Surrogate-model predictions:

Calculations on rhombohedral Zn5Bi2O8 [#148] with ML-HSE06 hybrid DFT yield a predicted smallest direct band-gap energy E_g,dir of 3.7 eV.